- AlTi4N3(0001) on top of Ag2BaGeS4(100): ML-r2SCAN+rVV10 with HSE06 band edges (remark: this method failed a lab check) n-type barrier height 1.0 eV
- Rh(111) on top of Si2CN4(100): ML-r2SCAN+rVV10 with HSE06 band edges (remark: this method failed a lab check) n-type barrier height 3.5 eV
- Pm-3m RuAl(100) on R-3m CaCN2(01-12): ML-r2SCAN+rVV10 with HSE06 band edges (remark: this method failed a lab check) n-type barrier height 2.3 eV
- Cmcm ZrSi2(010) on P-3m1 Sm2O2S(0001), fit 2: ML-r2SCAN+rVV10 with HSE06 band edges (remark: this method failed a lab check; 4f levels left out) n-type barrier height 0.8 eV
- Cu(100) on top of BaHBr(001): ML-r2SCAN+rVV10 with HSE06 band edges (remark: this method failed a lab check) n-type barrier height 1.6 eV
- FeRh(110) on top of Bi12GeO20(100): ML-r2SCAN+rVV10 with HSE06 band edges (remark: this method failed a lab check) n-type barrier height 1.0 eV
- CoGe(001) on top of RbNdS2(0001), lattice match 2: ML-r2SCAN+rVV10 with HSE06 band edges (remark: this method failed a lab check; 4f levels left out) n-type barrier height 2.7 eV
- Pm-3m ScPt3(110) on Pca21 ZrO2(100): ML-r2SCAN+rVV10 with HSE06 band edges (remark: this method failed a lab check) n-type barrier height 1.7 eV